According to ML-DD-RSH-CAM, a Mn atom occupying a Hf lattice site (Mn$_{\mathrm{Hf}}$) in Hf3 O8 Si1 (space group I-42m) (remark: further charges may be stable) has a charge-state transition level (+/0) referenced to the VBM of 0.96 eV.
At the ML-r2SCAN level, a film of ScPt on ZnSe(001) shows an interfacial energy σ of -0.10 J m-2.
According to ML-r2SCAN+rVV10, a (110)-oriented surface of magnesium metaphosphate (MgP$_2$O$_6$) (space group P4$_2$/mnm) has an E$_{vac}$ − E$_{VBM}$ of 7.91 eV.
At the ML-r2SCAN+rVV10 level, the (011) surface of TiV3O6 (space group Cmcm) shows a surface formation energy of 1.55 J m-2.
According to ML-r2SCAN, the (10-10) surface of MnV12Sn4GeIr2 (space group P-6m2) has an electron work function of 4.51 eV.
According to ML-HSE06 + spin-orbit coupling, an Al$_{0.125}$Ga$_{0.875}$As$_{0.5625}$Sb$_{0.4375}$/InAlSb (In fraction 0.4375) heterostructure, strained to InAs (001) (remark: this method failed a lab check) has a conduction band offset (In$_{0.4375}$Al$_{0.5625}$Sb relative to Al$_{0.125}$Ga$_{0.875}$As$_{0.5625}$Sb$_{0.4375}$) of 0.77 eV.
According to ML-r2SCAN+rVV10, Ag(100) (Fm-3m) on top of Zr$_2$Si(001) (I4/mcm) (remark: this method failed a lab check) has an ideal work of separation of 2.91 J m-2.
According to ML-r2SCAN+rVV10 with HSE06 band edges, RuO$_2$(100) (P4$_2$/mnm) on a SnO$_2$(100) (P4$_2$/mnm) substrate (remark: this method failed a lab check) has a Schottky barrier to the conduction band of 0.39 eV.
At the ML-r2SCAN level, Ge1 Mg3 Se14 Sm6 (space group P3) (remark: 4f levels left out) shows a predicted E$_{gap}$ of 1.69 eV.
According to ML-HSE06, a Mn atom occupying a Zr lattice site (Mn$_{\mathrm{Zr}}$) in zirconium(IV) silicate (ZrSiO$_4$) (space group I4$_1$/a) (remark: further charges may be stable) has a charge-state transition level (+/0) referenced to the VBM of 0.45 eV.
According to ML-r2SCAN+rVV10, InBi13Sb2AsS2 (space group Pm) has a shear elastic modulus of 14.6 GPa.
At the ML-r2SCAN level, Ag8 Mg1 Sn2 (space group Immm) shows a Drude plasma energy ħΩ_p of 5.94 eV.
At the ML-r2SCAN level, the (10-1) surface of Pb2Y15Mn15O48 (space group P1) shows a surface formation energy of 1.27 J m-2.
According to ML-HSE06, O15 Sb6 Se2 (space group P-3) has an electronic dielectric constant of 4.06.
According to ML-r2SCAN+rVV10, F8 Lu1 O8 Y7 (space group Pmmn) has a ΔH$_f$ of -3.92 eV per atom.
At the ML-r2SCAN level, Cu1 F6 Hg1 Rb2 (space group I4/mmm) shows a CBM effective mass of 2.03 m_0.
At the ML-r2SCAN+rVV10 level, a (0001)-oriented surface of As2 Bi2 S1 Te5 (space group R3m) shows a surface formation energy of 0.17 J m-2.
At the ML model of a learned potential level, a-GeSiTeSe (atomic ratio Ge:Si:Te:Se = 12:6:75:7) shows a density of 5.15 g/cm³.
According to ML-r2SCAN+D3, a-GaGeAsSeS (atomic ratio Ga:Ge:As:Se:S = 13:25:30:6:26) (remark: a learned potential made the glass) has an energy of formation of -0.18 eV per atom.
According to ML-r2SCAN, La3Ta2N6 (space group I4/mmm) has a direction-averaged coefficient of linear thermal expansion (CLTE) at room temperature of 7.9 ppm/K.
At the ML-r2SCAN on a learned potential's paths level, vacancy-mediated B self-diffusion in titanium diboride (TiB$_2$) (space group Imma) (path: the easiest) shows a diffusion energy barrier of 1.34 eV.
At the ML-r2SCAN+rVV10 level, single-layer HfSe$_2$ in contact with NiSi$_2$(110) shows an unrelaxed separation energy per unit area of 0.36 J m-2.
At the ML-r2SCAN level, La1 O8 P2 Y1 (space group P-3m1) shows a Tr(κ$_L$)/3 of the isotopically pure material at room temperature (BTE, r2SCAN functional) of 2.16 W/m·K.
At the ML-r2SCAN+rVV10 with HSE06 band edges level, a S-on-Re antisite defect in Re2MoS6 (space group P-6m2) (remark: further charges may be stable) shows a charge-state transition level (0/-) referenced to the VBM of 0.81 eV.